Estimated by a model fitted to DFT

Crystal  Symmetry  System  Theory  Remark  Result
monoclinic HfO2  P21/c  complex of an interstitial N atom and La occupying one Hf site at nearest-neighbour separation  surrogate HSE06  -  fixed-charge binding energy for La_Hf(-1) + N_i(+3) → La_Hf–N_i(+2) 1.22 eV
4H-SiC  P63mc  Cd atom occupying a Si site next to Sc substituting for Si  ML-HSE06  -  binding energy for E_F pinned at the conduction band's bottom -0.88 eV
β-Ga2O3  -  Fe on Ga's site next to interstitial Be  estimated HSE06  -  binding energy (positive if they attract) (Fe_Ga(0) + Be_i(+2) → Fe_Ga–Be_i(+2)) 0.01 eV
rutile GeO2  -  1NN complex of a single Mg atom replacing Ge with the F-on-O substitution  ML-predicted HSE06  -  equilibrium binding energy at the conduction band's bottom 1.43 eV
monoclinic ZrO2  -  nearest-neighbor pair of a Sc atom occupying a Zr site and As replacing an O atom  ML-estimated HSE06  -  energy lowering upon pairing, As_O(+3) + Sc_Zr(-1) → As_O–Sc_Zr(+2) 1.28 eV
wurtzite GaN  -  Cd_Ga substitution next to an extra, interstitial Mn atom  ML-predicted HSE06  -  defect-pair binding energy for Cd_Ga(-1) + Mn_i(0) → Cd_Ga–Mn_i(-1) 0.35 eV
α-Al2O3  R-3c  La atom occupying an Al site beside Ga at an Al site  ML-HSE06  -  pair binding energy (Ga_Al(0) + La_Al(+2) → Ga_Al–La_Al(+2)) 0.18 eV
InGaZnO4  P2/m  substitutional W on the In site adjacent to a single Br atom replacing O, an ordered alloy  ML-estimated HSE06  shallow levels aren't counted  position of the +3/+2 level above the VBM 2.19 eV
bixbyite In2O3  -  S on O's site next to interstitial N  estimated HSE06  -  pair binding energy at total charge +1 0.42 eV
hafnon (HfSiO4)  -  I occupying one O site and substitutional Al on the Si site side by side  ML-HSE06  shallow levels aren't counted  0/-2 level relative to the VBM 6.27 eV
2H-WSe2  P63/mmc  Al occupying one W site directly beside Ni on the W sublattice  estimated HSE06  shallow levels aren't counted  -2/-3 level below the conduction band minimum 0.41 eV
zinc-blende GaAs  -  complex of the As vacancy and a single Cl atom replacing As at nearest-neighbour separation  ML-estimated HSE06  -  complex binding energy for total charge +3 -0.14 eV